Learned estimates of DFT results for real and hypothetical materials (not calculations)

AlAgTe in P3m1 was studied in ML-DFT-r2SCAN, where its unscreened plasma frequency ω_p from the r²SCAN functional equals 2.99 eV.
Within ML-DFT-r2SCAN, YBIrO6 in P-31c (remark: without LO-TO splitting) is found to have a maximum zone-center phonon frequency (no LO-TO splitting) of 955 cm^-1.
a (211̄)-oriented Bi₂Ge₂O₇ surface in #11 (from the bulk band edges) was studied in ML-DFT-HSE06, where its ionization energy equals 7.21 eV.
Pb(001) deposited on caesium chloride-type RuSi(110) was studied in ML-r2SCAN+rVV10 (remark: this method failed a lab check), where its work of separation (WoS) equals 1.41 J/m2.
a (011)-oriented AgSeO₃F surface in #2 (from the bulk band edges) was studied in ML-DFT-r2SCAN, where its ionization energy equals 7.07 eV.
NbZnIn₂ in #38 was studied in ML-DFT-r2SCAN, where its ħω_p equals 3.62 eV.
Zr6PdAl in P4/mmm was studied in ML-DFT-r2SCAN, where its ħω_p equals 3.25 eV.
Ni₅SiO₇ in #5 was studied in ML-DFT-r2SCAN (remark: without LO-TO splitting), where its maximum zone-center phonon frequency (no LO-TO splitting) equals 790 cm^-1.
Within ML-DFT-HSE06, Ag2SbTeSe4 in C2/c is found to have a predicted energy band gap of 0.00 eV.
Within ML-DFT-r2SCAN, a-(Y₂O₃)₀.₄₂₆(SiO₂)₀.₅₂₉(Al₂O₃)₀.₀₄₄ (remark: a learned potential made the glass) is found to have an E_form of -3.46 eV atom⁻¹.
Within ML-r2SCAN, quasi-harmonic to first order, sinhalite (MgAlO(BO₃)) is found to have a mean linear thermal expansion coefficient at room temperature from r2SCAN of 8.0 ppm/K.
Within ML-DFT-r2SCAN, a (001)-oriented KTaP₂ surface in #15 is found to have an ionization energy of 4.04 eV.
The neutral N vacancy in Zn₆P₃N in #137 (N-rich regime) was studied in ML-DFT-r2SCAN, where its formation energy equals 1.60 eV.
Within ML-r2SCAN with HSE06 band edges, Zr₂Pd/diamond(100) (remark: this method failed a lab check) is found to have an n-type Schottky barrier height of 3.92 eV.
Within ML-HSE06 with spin-orbit coupling, RbCu3I4 in R3m is found to have a predicted energy band gap of 2.77 eV.
Within ML-DFT-r2SCAN, the (110) surface of PtGe2 in Fm-3m is found to have a surface energy per unit area of 0.72 J/m2.
La₁₂InSn₃ in #123 was studied in ML-DFT-r2SCAN, where its ħω_p equals 3.16 eV.
Within ML-DFT-r2SCAN, La2Y6SiGe3Te4 in P-1 is found to have a ρ(300 K) of 44.7 μΩ-cm.
ML PtS₂ on a HfTe₂ electrode was studied in ML-r2SCAN+rVV10, where its ideal work of separation (unrelaxed) equals 0.24 J/m2.
Within ML-r2SCAN with hybrid band edges, the a-Hf₀.₇Y₀.₃O₁.₈₅/4H-SiC heterojunction (remark: a learned potential made the glass; this method failed a lab check) is found to have a conduction band offset ΔE_c (positive if lower in 4H-SiC) of 0.68 eV.
Ra vacancy in RaPa2N4 in Fd-3m was studied in ML-DFT-HSE06 (remark: further charges may be stable), where its donor level (+/0) above E_v equals 0.63 eV.
Within an ML model of a dielectric-dependent hybrid + spin-orbit coupling, PbHfO3/BaZr0.25Sn0.75O3 on BaTiO3(001) (remark: this method failed a lab check) is found to have a valence band offset ΔE_v (positive if lower in BaZr₀.₂₅Sn₀.₇₅O₃) of 1.35 eV.
Within ML-DFT-HSE06, a Cd interstitial in ordered Cd₀.₅Hg₀.₅Te in #122 (remark: further charges may be stable) is found to have a donor level (+/0) above E_v of 0.74 eV.
The (11-20) surface of Mo3SiTe4 in R3m was studied in an ML model of the study of adsorption in HSE06+D4 (starting from r2SCAN+rVV10's structures), where its ΔE_ads of S (HSE06-D4) equals -0.90 eV.
The (100) surface of Y11MnGa20O48 in C2 was studied in ML-DFT-r2SCAN, where its surface energy per unit area equals 1.46 J/m2.
trigonal Sb₂Te(0001) on an orthorhombic Sr₂PdO₃(001) substrate was studied in ML-r2SCAN+rVV10 (remark: this method failed a lab check), where its work of interfacial separation equals 0.42 J/m2.
Within ML-DFT-r2SCAN, a (100)-oriented SrHClF₂ surface in #11 is found to have a surface energy per unit area of 0.27 J/m2.
the junction between In₀.₃₁₂₅Ga₀.₆₈₇₅As₀.₇₅Sb₀.₂₅ and AlAs₀.₈₇₅P₀.₁₂₅, (001) orientation, at the in-plane lattice constant of Al₀.₉₃₇₅Ga₀.₀₆₂₅Sb was studied in ML-HSE06 + spin-orbit coupling (remark: this method failed a lab check), where its valence band offset ΔE_v (positive if lower in AlAs₀.₈₇₅P₀.₁₂₅) equals 0.54 eV.
a-Si₀.₇₇Ta₀.₂₃O₁.₃₁₁N₀.₅₃₆ was studied in ML-DFT-r2SCAN (remark: a learned potential made the glass), where its E_form equals -2.27 eV atom⁻¹.
an orthorhombic YF₃(101)/cubic SrO(100) stack was studied in ML-r2SCAN+rVV10 with HSE06 band edges, where its valence band offset ΔE_v (positive if lower in SrO) equals -4.81 eV.
Os₅Pd₂ in #166 was studied in ML-DFT-r2SCAN, where its ħω_p equals 6.30 eV.
Within ML-HSE06 + spin-orbit coupling, the junction between Ge₀.₉₃₇₅Sn₀.₀₆₂₅ and In₀.₂₅Al₀.₇₅As, (110) orientation, at the in-plane lattice constant of InP (remark: this method failed a lab check) is found to have a conduction band offset ΔE_c (positive if lower in Ge₀.₉₃₇₅Sn₀.₀₆₂₅) of 0.77 eV.